a-Ge$_{0.34}$Se$_{0.24}$S$_{0.42}$ by ML-r²SCAN+D3 (remark: a learned potential made the glass) => predicted gap without tail states 1.99 eV
amorphous As40Si19S41 by ML-HSE06 (remark: a learned potential made the glass) => predicted gap without tail states 2.52 eV
a-SiTaO$_x$N$_y$ (Si:Ta = 61:39, O:N = 60:40) by ML-HSE06 (remark: a learned potential made the glass) => predicted gap with tail states 3.21 eV
amorphous Si30La28Al26Mg16 oxide by ML-HSE06 (remark: a learned potential made the glass) => predicted gap with tail states 5.50 eV